Estimates from a network trained on simulations (not calculations).

InSiO3 in P-31m, (0001) surface, from the bulk band edges
functional: ML-HSE
VBM depth below vacuum: 6.31 eV

MgCd₂Se₂S in #44
functional: ML-r²SCAN+rVV10
predicted bandgap energy: 1.84 eV

Rb₂MgGeSe₄ in #2, (10-2) surface
functional: ML-r²SCAN
VBM depth below vacuum: 4.70 eV

LiY24Mg8Co3Au24 in R-3
functional: ML-r²SCAN
compression modulus: 80 GPa

a-Si₀.₇₃Lu₀.₁₉Ca₀.₀₈O₀.₉₃₂N₀.₅₉₆
functional: ML-r²SCAN
remark: a learned potential made the glass
static dielectric constant ε0: 8.7

1L SnS₂ in contact with Al(100)
functional: ML-r²SCAN+rVV10
unrelaxed separation energy per unit area: 7.55 J/m^2

bilayer GeSi3
functional: ML-r²SCAN+rVV10
remark: this method failed a lab check
work of separation: 0.335 J/m^2

InGaSb₂ channel with an amorphous Ta₀.₈Si₀.₂O₂.₀₆N₀.₂₃ dielectric
functional: ML-r²SCAN with hybrid band edges
remark: a learned potential made the glass; this method failed a lab check
conduction band offset (CBO, barrier for electrons): 2.00 eV

Na3Sc(PO4)2 in R32
functional: ML-r²SCAN+rVV10
predicted bandgap energy: 5.13 eV

TiAl(101)–CaTiO₃(100) interface
functional: ML-r²SCAN+rVV10 with HSE06 band edges
electron Schottky barrier: -0.02 eV

monolayer HfS2 on NiTe2
functional: ML-r²SCAN+rVV10 with HSE06 band edges
remark: this method failed a lab check
electron Schottky barrier: 0.28 eV

MgSnAsP in #24, Cr_{Sn}
functional: ML-r²SCAN+rVV10 with HSE06 band edges
remark: further charges may be stable
acceptor ionization energy (-/0): 1.15 eV

1L BiOBr in contact with VTe₂
functional: ML-r²SCAN+rVV10 with HSE06 band edges
remark: this method failed a lab check
electron Schottky barrier: -0.01 eV

Si₂As₂S₇ in #33
functional: ML-r²SCAN
ΔHf: -0.44 eV atom⁻¹

Ca₂MgZr₃O₉ in #127, temperature: 300
functional: ML-r²SCAN
r2SCAN-BTE orientationally averaged lattice thermal conductivity at room temperature in the isotopically pure limit: 2.73 W/(m·K)

MgFeInO₄ in #74, temperature: 300 K
functional: ML-r²SCAN+U
isotope-pure lattice thermal conductivity (LTC): 19.9 W/(m·K)

Fm-3m RbH(100) on Cmcm TlI(111)
functional: ML-r²SCAN+rVV10
remark: this method failed a lab check
work of separation: 0.36 J/m^2

Ba₂MoO₅ in #108
functional: ML-r²SCAN
high-frequency dielectric constant ε∞: 3.58

amorphous Y50Hf29Ni21 oxide
functional: ML-r²SCAN with HSE06's shift
remark: a learned potential made the glass; this method failed a lab check
predicted E_Tauc: 4.73 eV

ZrTi2Zn in P-6m2, neutral Zn vacancy, Zn-rich
functional: ML-r²SCAN
defect formation energy: 2.32 eV

Cu(001)–CaTiO₃(001) interface
functional: ML-r²SCAN+rVV10 with HSE06 band edges
electron Schottky barrier: 0.22 eV

Mg₁₃Ni₄VO₁₈ in #5
functional: ML-r²SCAN+U+rVV10
electron effective mass m*: 8.7 mₑ

Pd(111)–anatase-structured TiO₂(101) interface
functional: ML-r²SCAN+rVV10
remark: this method failed a lab check
work of separation: 0.95 J/m^2

BaAl₂O₄(0001) (P6₃22) with a LiPd(10-11) (P-6m2) overlayer
functional: ML-r²SCAN+rVV10 with HSE06 band edges
remark: this method failed a lab check
electron Schottky barrier: 1.05 eV